Predictions of a model fitted to DFT (not first-principles results):

Task: estimate the ML-r2SCAN+rVV10 result for bilayer SnI4 (remark: this method failed a lab check).
Answer: work of adhesion 0.185 J m⁻²

Q: What does ML-DFT-r2SCAN give for Si0.54Mg0.35Ti0.11O1.159N0.327 glass (remark: a learned potential made the glass)?
A: The ΔEf is -2.50 eV per atom.

Task: estimate the ML-r2SCAN+rVV10 result for BaGa2SiS6 in P1 (remark: without LO-TO splitting).
Answer: highest phonon wavenumber at q = 0 (without LO–TO splitting) 532 cm-1

Q: What does ML-DFT-r2SCAN give for a (001)-oriented surface of strontium tin oxide in Pnma (from the bulk band edges)?
A: The E_vac − E_VBM is 6.65 eV.

Task: estimate the ML-r2SCAN with hybrid band edges result for an amorphous Hf0.6B0.4Se1.8/4H-SiC stack (remark: a learned potential made the glass; this method failed a lab check).
Answer: conduction band offset of Hf0.6B0.4Se1.8 with respect to 4H-SiC 0.60 eV

Task: estimate the ML-r2SCAN+rVV10 with HSE06 band edges result for C2/m Ga2O3(100) on a Pnma LaFeO3(110) substrate.
Answer: valence band offset of Ga2O3 with respect to LaFeO3 -1.01 eV

Task: estimate the ML-r2SCAN+U result for Fe16SnSi15O48 in P1.
Answer: predicted VBM–CBM gap 2.26 eV

Q: What does ML-DFT-r2SCAN give for Zr4Zn2O in Fd-3m?
A: The K0 is 133 GPa.

Task: estimate the ML-r2SCAN+rVV10 result for amorphous Si38Li26Nb23P13 oxide (remark: a learned potential made the glass).
Answer: modulus of elasticity in tension 62 GPa

Task: estimate the ML-DFT-r2SCAN result for Sr2Zr5Ge7 in Pm-3m.
Answer: bare plasma frequency ωpl 2.75 eV

Task: estimate the ML-DFT-r2SCAN result for Ca2YGaSi3Ru3 in Pmmm.
Answer: ρ(300 K) 35.4 uOhm cm

Q: What does ML-DD-r2SCANH with spin-orbit coupling give for Ba3LaH9 in Pm-3m?
A: The predicted VBM–CBM gap is 2.48 eV.

Q: What does ML-r2SCAN on a learned potential's paths give for oxygen vacancy diffusion in alumotantite (aluminum orthotantalate) (ion charge: -2, path: the easiest)?
A: The Em is 1.42 eV.

Task: estimate the ML-DFT-r2SCAN result for ZrNb5C6 in C2/m.
Answer: bare plasma frequency ωpl 6.05 eV

Task: estimate the ML-DFT-r2SCAN result for GaAlSeS in P63mc.
Answer: electronic dielectric constant 5.91

Task: estimate the ML-r2SCAN+rVV10 result for Mn3GeMo2P2Se2S12 in Cmce.
Answer: K0 31.5 GPa

Task: estimate the ML-DFT-r2SCAN result for a neutral vacant thallium site (VTl) in TlGa31O48 in P1 (Tl-rich).
Answer: E_form 5.72 eV

Q: What does ML-DFT-r2SCAN give for Sc2In2GaAg6BO12 in R3m?
A: The elastic shear modulus is 36.7 GPa.

Q: What does ML-r2SCAN with HSE06 band edges give for Pd2As on an AlGaN2(000-1) substrate (remark: this method failed a lab check)?
A: The n-type barrier height is 2.99 eV.

Q: What does ML-HSE06+SOC give for the In0.25Ga0.75As0.875Sb0.125/GaAs0.8125Sb0.1875 interface, pseudomorphic on Si0.21875Ge0.78125(001) (remark: this method failed a lab check)?
A: The valence band offset of In0.25Ga0.75As0.875Sb0.125 with respect to GaAs0.8125Sb0.1875 is 0.02 eV.

Task: estimate the ML-r2SCAN+rVV10 result for Ge2H6S in Pbcn.
Answer: hole effective mass 2.49 m0

Task: estimate the ML-DFT-r2SCAN result for mercury(II) chromate in C2221 (at 300 K).
Answer: phonon thermal conductivity of the isotopically pure crystal 1.10 W/m-K

Task: estimate the ML-G0W0 with spin-orbit coupling result for Y6ScBi3W3O24 in Ia-3.
Answer: predicted VBM–CBM gap 3.78 eV

Q: What does ML-r2SCAN+rVV10 give for a (001)-oriented surface of Y2Te5O13 in P-1?
A: The E_surf is 0.44 J m⁻².

Task: estimate the ML-DFT-r2SCAN result for Sr2Pd21P6 in Fm-3m.
Answer: predicted VBM–CBM gap 0.00 eV

Task: estimate the ML-r2SCAN+rVV10 result for (Nb2O5)0.695(TeO2)0.305 glass (remark: a learned potential made the glass).
Answer: energy of formation -2.56 eV per atom

Q: What does ML-r2SCAN+rVV10 with HSE06 band edges give for P21/c ZrO2(110) on a Fd-3m CoAl2O4(110) substrate?
A: The valence band offset of ZrO2 with respect to CoAl2O4 is -1.15 eV.

Task: estimate the ML-r2SCAN+rVV10 result for W10Sb36Te37Se17 glass (remark: a learned potential made the glass).
Answer: energy of formation -0.07 eV per atom

Task: estimate the ML-DFT-r2SCAN result for a (0001)-oriented surface of SrTiN2 in R-3m.
Answer: E_surf 1.05 J m⁻²

Task: estimate the ML-DFT-r2SCAN result for amorphous Si49Mg35Ta16 oxide (remark: a learned potential made the glass).
Answer: ΔEf -2.93 eV per atom

Q: What does ML-r2SCAN with HSE06's shift give for Ge24Se39S37 glass (remark: a learned potential made the glass; this method failed a lab check)?
A: The predicted Tauc optical gap is 1.99 eV.

Q: What does ML-r2SCAN, quasi-harmonic to first order give for LaAlO3 in C2/m?
A: The average linear CTE at 300 K (r2SCAN) is 6.4 ppm/°C.